Estimates from a network trained on simulations for real and hypothetical materials (not simulated directly):

With ML-r2SCAN, we obtain for ZrZn3Si (I4mm, no. 107) an unscreened plasma frequency of 4.1 eV.
With ML-r2SCAN+rVV10 with HSE06 band edges, we obtain for Ta3N5(110) covered by Ni(001) an n-type SBH of 0.5 eV.
Calculations on Hf6Al19InN28 (Pna21, no. 33) with an ML model of a calculation of effective masses (r2SCAN on HSE06's structure, without spin-orbit coupling) yield an avg. m_h* of 3.2 mₑ.
Calculations on the PtTe/monolayer BiOCl contact with ML-r2SCAN+rVV10 yield a work of separation without relaxation of 0.2 J/m².
Calculations on Ca3CoSe4 (Pmmm) with ML-r2SCAN, without spin-orbit coupling, over all directions yield a CBM effective mass of 5 mₑ.
Calculations on AgInC4N4 (P-43m, no. 215) with ML-HSE06 yield an ε_inf of 2.4.
With ML-HSE06 with spin–orbit coupling, we obtain for GaAs0.25Sb0.75/InAs on In0.9375Al0.0625P(001) (remark: this method failed a lab check) a barrier height for electrons going from GaAs0.25Sb0.75 to InAs of -0.8 eV.
With ML-HSE06, we obtain for a-As2Se7S (remark: a learned potential made the glass) a predicted bandgap without tail states of 2.2 eV.
Calculations on KMnAs (P4/nmm, no. 129) (calculated at 300 K) with ML-r2SCAN yield a κ_L (isotopically pure) of 5 W/m-K.
Calculations on amorphous Si74P16Zr6W4 oxide with ML-r2SCAN+rVV10 (remark: a learned potential made the glass) yield a volumetric mass density of 2.6 g/cm³.
With ML-r2SCAN+rVV10, we obtain for Fm-3m Mg2Ge(110) on I4/mmm Ba2ZrO4(001) (remark: this method failed a lab check) a work of separation (WoS) of 0.9 J/m².
Calculations on CdSnF6 (R-3, no. 148) with ML-HSE06 yield a formation energy from the elements of -2.5 eV atom⁻¹.
Calculations on PbSn0.25Ti0.75O3/PbZr0.25Ti0.75O3 on SrTiO3(001) with an ML model of a dielectric-dependent hybrid with spin–orbit coupling (remark: this method failed a lab check) yield a barrier height for holes going from PbSn0.25Ti0.75O3 to PbZr0.25Ti0.75O3 of -0.1 eV.
Calculations on Tl2ZrBr6 (P21/m) with ML-r2SCAN+rVV10 (remark: without LO-TO splitting) yield a maximum zone-center phonon frequency (no LO-TO splitting) of 237 1/cm.
With ML-r2SCAN+rVV10, we obtain for amorphous hafnium-silver-germanium-nitrogen (26 at.% Hf, 24 at.% Ag, 25 at.% Ge and 25 at.% N) (remark: a learned potential made the glass) an elastic modulus of 88 GPa.
Calculations on VSi-terminated V3Si(001) covered by Sb(0001) with ML-r2SCAN+rVV10 (remark: this method failed a lab check) yield an interfacial cleavage energy of 1.9 J/m².
With ML-r2SCAN, we obtain for Na3Nb2ClF18 (P2/m, no. 10) an incompressibility of 17 GPa.
With ML-r2SCAN, we obtain for a-Sn23.5Al8.3Zn4.3O63.8 (remark: a learned potential made the glass) a dielectric constant κ (static) of 13.
With ML-r2SCAN, we obtain for Sm2P2O7 (C2/c, no. 15) a hole eff. mass of 2.9 mₑ.
Calculations on Rb9Ti2O9 (P-1, no. 2) with ML-r2SCAN yield an electronic dielectric permittivity ε_el (r2SCAN meta-GGA) of 2.9.
With ML-r2SCAN+rVV10 with HSE06 band edges, we obtain for Ia-3 Gd2O3(110) on P-4m2 CdZnTe2(001) [zincblende (100)], fit 2 (remark: 4f levels left out) a barrier height for holes going from Gd2O3 to CdZnTe2 of -2.4 eV.
With ML-r2SCAN, we obtain for Yb3Ge5 on Si(001), with segregated Te an interfacial energy γ of 0.8 J/m².
With ML-r2SCAN, we obtain for a-Si29.9Sc5.5La1.5O48.6N14.5 (remark: a learned potential made the glass) a formation energy of -2.6 eV atom⁻¹.
Calculations on Ca3Al5Ga3Te6Se6 (I-42m, no. 121) with ML-HSE06 yield an ε_inf of 6.4.